Machine-learning estimates, not calculations

monoclinic HfO2 (P21/c), Ag on Hf's site next to a vacancy of Hf; surrogate HSE (remark: shallow levels aren't counted); (3-/4-) CTL above the VBM 2.53 eV
4H-silicon carbide, complex formed by an arsenic-on-carbon substitution and a strontium-on-carbon substitution; estimated HSE (remark: shallow levels aren't counted); (3+/2+) CTL above the VBM 0.6 eV
α-Al2O3 (R-3c), F on O's site next to interstitial C; ML-predicted HSE (remark: shallow levels aren't counted); (2+/+) CTL above the VBM 3.38 eV
baddeleyite (zirconia), complex formed by an iron-on-zirconium substitution and an oxygen-site vacancy; estimated HSE (remark: shallow levels aren't counted); (0/-) CTL above the VBM 4.3 eV
HfZrO4 (Pc), In on Hf's site next to Ti on Hf's site, an ordered alloy; ML-HSE (remark: shallow levels aren't counted); (-/2-) CTL above the VBM 3.93 eV